monolayer α-In2Se3 (octahedral In down) on Zr(0001) | ML-r2SCAN+rVV10 with HSE06 band edges (remark: this method failed a lab check) | n-type barrier height: 0.40 eV
ML antimonene/Cr(100) | ML-r2SCAN+rVV10 with HSE06 band edges (remark: this method failed a lab check) | n-type barrier height: 1.11 eV
ML WSe₂/IrO₂(110) | ML-r2SCAN+rVV10 with HSE06 band edges (remark: this method failed a lab check) | n-type barrier height: 1.75 eV
monolayer PdSe2 on ZrN(100) | ML-r2SCAN+rVV10 with HSE06 band edges (remark: this method failed a lab check) | n-type barrier height: 0.93 eV
monolayer MoSi2N4 on Rh(100) | ML-r2SCAN+rVV10 with HSE06 band edges (remark: this method failed a lab check) | n-type barrier height: 0.40 eV
ML MoSi₂N₄/NbSe₂ | ML-r2SCAN+rVV10 with HSE06 band edges (remark: this method failed a lab check) | n-type barrier height: 1.90 eV
ML BiOBr/Ni(111) | ML-r2SCAN+rVV10 with HSE06 band edges (remark: this method failed a lab check) | n-type barrier height: -0.49 eV
monolayer PtS2 on Au(110) | ML-r2SCAN+rVV10 with HSE06 band edges (remark: this method failed a lab check) | n-type barrier height: 0.84 eV